Estimates, from a fitted model

For each compound: ML-estimated electronic dielectric constant; ML-estimated highest optical phonon frequency [cm^-1]; ML-estimated bandgap [electron-volts]; ML-estimated Debye temperature θ_D [K]; ML-estimated thermal conductivity κ [W/m·K]
RuS0.392Te1.568: 16 323 0.54 350 6.8
copper silver indium telluride (Cu0.95Ag0.05InTe2): 10 180 0.97 192 3.3
bismuth scandium selenide (BiScSe3): 12 245 0.60 201 1.0
TeS2: 9 376 1.82 177 1.8
SnFe4Sb4Te14: 23 216 0.18 171 0.9
barium europium arsenide (Ba3.95Eu0.05As2.6): 9 166 0.81 167 0.77
Ho2Se5O13: 3.7 907 4.44 270 1.5
Cd3Cr10Se12S6: 9 359 1.16 261 2.3
aluminum indium nitride (Al0.84In0.16N): 4.5 802 4.49 760 15
lead calcium oxide (Pb0.96Ca0.04O): 6.2 458 2.34 169 2.0
ReBi3O8: 6.0 903 2.14 249 1.2
Ag3S10Si2Y3: 6.1 517 2.91 274 0.9
MgGeP2 [I-42d]: 8 404 2.08 397 21
SmSnO3: 4.8 629 3.02 356 2.4
Ag2SeS3: 6.9 412 1.85 177 0.51
La0.64Ga0.23Al0.026In0.104N: 7.1 680 2.24 374 2.2
potassium tin selenide (K0.5Sn0.5Se): 7.4 194 1.32 194 2.0
SnNCl [R-3m]: 4.6 645 2.53 263 9
PO2: 2.6 1339 6.58 350 5.0
zinc germanide (Zn2Ge): 18 188 0.71 321 21
calcium strontium sulfide (Ca0.3Sr0.7S): 4.4 263 4.23 346 5.9
NiErLi2H3O5: 3.2 2770 3.79 444 2.3
Cu3Al3NbKSe8: 6.1 405 1.75 220 1.1
Co0.94Ni0.06F2: 2.3 529 5.39 425 4.6